Neural-network predictions for materials that may not exist (not first-principles results):

Formula & Theory & Remark & Interface separation energy [J/m2] \\
\hline
Pm-3m Ca3SnO(110) on P-3m1 Mg3Nb6O11(0001) & ML-r2SCAN+rVV10 & this method failed a lab check & 1.98 \\
Cr$_2$AlC(0001) deposited on Bi$_2$TeO$_5$(100) & ML-r2SCAN+rVV10 & this method failed a lab check & 2.73 \\
CaMg$_2$N$_2$(0001) deposited on V$_3$Si(110) & ML-r2SCAN+rVV10 & this method failed a lab check & 2.66 \\
Pa-3 PdAs2(110) on I4/mcm Hf2Si(101) & ML-r2SCAN+rVV10 & this method failed a lab check & 3.06 \\
ZrGe$_2$(010) deposited on NdScO$_3$(101) & ML-r2SCAN+rVV10 & this method failed a lab check & 1.77 \\
YPO$_4$(100) deposited on CaO$_2$H$_2$(0001) & ML-r2SCAN+rVV10 & this method failed a lab check & 0.67 \\
BaAl$_2$Te$_4$(100) deposited on cubic LaAlO$_3$(110) & ML-r2SCAN+rVV10 & this method failed a lab check & 0.48 \\
PtS$_2$(0001) deposited on ZnF$_2$(100) & ML-r2SCAN+rVV10 & this method failed a lab check & 0.24 \\
Ni$_2$Ge(001) deposited on hexagonal CuI(10$\bar{1}$0) & ML-r2SCAN+rVV10 & this method failed a lab check & 1.23 \\
MgGeN$_2$(100) deposited on Sb(0001) & ML-r2SCAN+rVV10 & this method failed a lab check & 0.76 \\
Zr$_2$Ni(211) deposited on PtAl(111), coincidence cell 4 & ML-r2SCAN+rVV10 & this method failed a lab check & 4.25 \\
I4/mmm ZrH2(112) on P-3m1 BaMg2As2(0001) & ML-r2SCAN+rVV10 & this method failed a lab check & 1.30 \\
P31c Si3N4(10-10) on Fd-3m C(100) & ML-r2SCAN+rVV10 & this method failed a lab check & 3.68 \\
Fm-3m MnS(100) on Pnma SnSe(100) & ML-r2SCAN+rVV10 & this method failed a lab check & 0.46 \\
MoSi$_2$(101) deposited on MgGeN$_2$(010) & ML-r2SCAN+rVV10 & this method failed a lab check & 2.12 \\
Al(111) deposited on rhombohedral LaAlO$_3$(10$\bar{1}$4) & ML-r2SCAN+rVV10 & this method failed a lab check & 1.20 \\
LiCl(100) deposited on PbBrF(001) & ML-r2SCAN+rVV10 & this method failed a lab check & 0.23 \\
Al(110) deposited on body-centered cubic W(100) & ML-r2SCAN+rVV10 & this method failed a lab check & 4.71 \\
Im-3m K(110) on P-31m BaSb2O6(10-11) & ML-r2SCAN+rVV10 & this method failed a lab check & 1.42 \\
tetragonal MoO$_2$(100) deposited on Ba$_4$As$_2$O(001) & ML-r2SCAN+rVV10 & this method failed a lab check & 0.99 \\
CoAsS(010) deposited on body-centered cubic W(110) & ML-r2SCAN+rVV10 & this method failed a lab check & 3.15 \\
BaPd(010) deposited on SrSn$_2$As$_2$(0001), coincidence cell 2 & ML-r2SCAN+rVV10 & this method failed a lab check & 0.74 \\
InGaO$_3$(11$\bar{2}$0) deposited on Cu(110), coincidence cell 4 & ML-r2SCAN+rVV10 & this method failed a lab check & 1.80 \\
rhombohedral BaTiO$_3$(11$\bar{2}$0) deposited on BaGeF$_6$(01$\bar{1}$2) & ML-r2SCAN+rVV10 & this method failed a lab check & 0.98 \\